| Formula | Method | Remark | Result |
|---|---|---|---|
| amorphous Si13As5S82 | ML-r2SCAN+D3 | a learned potential made the glass | predicted gap without tail states 2.56 eV |
| amorphous Al53As38Y6Sr3 oxide | ML-r2SCAN meta-GGA | a learned potential made the glass | predicted gap with tail states 3.76 eV |
| glassy Te₈₁S₁₉ | ML-HSE06 hybrid DFT | a learned potential made the glass | predicted gap without tail states 1.19 eV |
| glassy Al₁₆Ge₇₆Sb₈ | ML-r2SCAN+D3 | a learned potential made the glass | predicted gap without tail states 1.49 eV |
| amorphous Al52Mg38Si10 oxide | ML-HSE06 hybrid DFT | a learned potential made the glass | predicted gap with tail states 4.95 eV |
| glassy 50.3SiO₂·40.4MgO·9.3Ta₂O₅ | ML-r2SCAN meta-GGA | a learned potential made the glass | predicted gap with tail states 4.07 eV |
| glassy Si₅₅S₄₅ | ML-HSE06 hybrid DFT | a learned potential made the glass | predicted gap without tail states 2.56 eV |
| amorphous Si73Y17Sm10 oxide | ML-HSE06 hybrid DFT | a learned potential made the glass | predicted gap with tail states 5.85 eV |